Rough figures, taken from calculations and perturbed at random.

According to approximate DFT-HSE06, the metastable (2−/3−) charge transition level below the CBM for the Ge vacancy complexed with a H interstitial (V_Ge–Hᵢ) in α-quartz GeO₂ (No. 152) (remark: v_Ge–H_i(-3) may not be converged; v_Ge–H_i can rearrange into a lower defect) equals 2.1 eV.
The approximate r2SCAN with HSE06 band edges n-SBH for VIr₃ deposited on AlN(0001) (remark: this method failed its lab check) is 3.6 eV.
The entry for a vertical WSSe/GaTe heterostructure of monolayers records the approximate r2SCAN+rVV10 with HSE06 band edges CBM of WSSe relative to GaTe as 0.6 eV.
Modelling a Σ5(310) grain boundary in tungsten with nitrogen segregated to interstitial site 1 with approximate DFT-r2SCAN, one finds that the grain boundary segregation energy per defect is -2.54 eV.
Based on approximate r2SCAN (Ansatz, on a learned potential's structure, grain ang: 18, mesh ang: 32, relaxed ang: 11), the grain boundary segregation energy per defect for the Mo Σ3(111) GB with interstitial S at site 1 is estimated at -1.98 eV.
